Neural-network predictions for possibly hypothetical materials (not first-principles results)

| Compound | Symmetry | Case | Method | ΔE for site exchange of a nearby atom pair [eV] |
|---|---|---|---|---|
| rhombohedral Cu$_{3}$OSe$_{3}$Ta | R3m, #160 | pair of Cu_Ta and Ta_Cu antisite defects, charge: 0 | ML-r2SCAN meta-GGA | 3.4 |